# ML estimates for real and hypothetical materials (not simulated directly)

Task: estimate the ML-DFT (r2SCAN) result for a-Zn0.7Ge0.24La0.06O1.27 (remark: a learned potential made the glass).
Answer: static dielectric constant 12.6

Task: estimate the ML-DFT (r2SCAN) result for a-Ge13Sb23Si16Te48 (remark: a learned potential made the glass).
Answer: static dielectric constant 23.7

Q: What does ML-DFT (r2SCAN) give for a-B0.57Si0.18Na0.16W0.09O1.565 (remark: a learned potential made the glass)?
A: The static dielectric constant is 5.02.

Q: What does ML-DFT (r2SCAN) give for amorphous Si57Al25Ca18 oxide (remark: a learned potential made the glass)?
A: The static dielectric constant is 6.25.